{"formula": "cubic InSb (110)/orthorhombic Ta3N5 (001) heterojunction", "xc": "ML-r2SCAN+rVV10 with HSE06 band edges", "valence band step from Ta3N5 to InSb [eV]": 1.28}
{"formula": "monoclinic In2Si2O7 (110)/tetragonal AgInTe2 (001) heterojunction", "xc": "ML-r2SCAN+rVV10 with HSE06 band edges", "valence band step from AgInTe2 to In2Si2O7 [eV]": -3.24}